Estimated by a model fitted to DFT

monoclinic HfO2 (P21/c), complex of Hf on the O site and Mn on the Hf site | ML-predicted HSE06 (remark: shallow levels aren't counted) | (+5/+4) level measured from the valence band maximum: 2.01 eV
4H-SiC (P63mc), vanadium (V, which isn't a vacancy) on Si's site next to interstitial Na | ML-estimated HSE06 (remark: shallow levels aren't counted) | transition level ε(2+/1+) measured from the VBM: 0.64 eV
wurtzite GaN, S atom occupying a N site next to interstitial Fe | surrogate HSE06 | complex binding energy for total charge +3: -1.23 eV
beta-Ga2O3 (C2/m), Ti at a Ga site beside Sr on the Ga site | surrogate HSE06 | binding energy of the complex formed via Sr_Ga(-1) + Ti_Ga(0) → Sr_Ga–Ti_Ga(-1): 0.02 eV
α-Al2O3, Li substituting for Al as a nearest neighbour of Li occupying one Al site | estimated HSE06 | complex binding energy, Li_Al(-2) + Li_Al(-2) → Li_Al–Li_Al(-4): -1.89 eV
wurtzite AlN, Se_N-Ta_Al pair | ML-HSE06 | binding energy (attraction positive) for Se_N(+1) + Ta_Al(+1) → Se_N–Ta_Al(+2): -0.26 eV
diamond cubic Si, complex of a vanadium interstitial defect and substitutional bismuth | ML-hybrid DFT (HSE06) | binding energy (positive if they attract) (Bi_Si(+1) + vanadium_i(+1) → Bi_Si–vanadium_i(+2)): -0.15 eV
zinc-blende GaAs, As on Ga's site next to interstitial Li | ML-predicted HSE06 | binding energy with the Fermi level at the valence band's top: -0.71 eV
TiO2, Zn_Ti + V_Ti complex in charge state -6, anatase | ML-estimated r2SCAN | diffusion barrier: 2.03 eV